| Compound | Space group | Case | Theory | Remark | Result |
|---|---|---|---|---|---|
| Cd4BeS5 | I-4 | neutral S vacancy, S-rich | ML-r2SCAN | - | ΔEf 2.8 eV |
| amorphous Te90Si10 oxide | - | - | ML-r2SCAN+rVV10 | a learned potential made the glass | density 5.3 g/cm³ |
| monolayer BiOI on Mg(10-10) | - | - | ML-r2SCAN+rVV10 with HSE06 band edges | this method failed a lab check | Schottky barrier Φn -0.7 eV |
| Ba5N6Si2 | C2/m | (1 0 -1) surface plane | ML-r2SCAN+rVV10 | - | surface energy σ 0.7 J/m² |
| AcPd3Zr2 | P6/mmm | - | ML-r2SCAN | - | bulk modulus 110 GPa |
| Al with Au in solid solution (700 K) | - | - | ML-r2SCAN | - | free energy of solute segregation to grain boundaries -0.4 eV |
| K6Al2PoGeTe9 | C2221 | - | ML-r2SCAN | - | total (electronic + ionic) dielectric constant 12 |
| amorphous 45.6Ga2O3–22.8B2O3–24.6ZrO2–7P2O5 (mol%) | - | - | ML-r2SCAN+rVV10 | a learned potential made the glass | density 4.2 g/cm³ |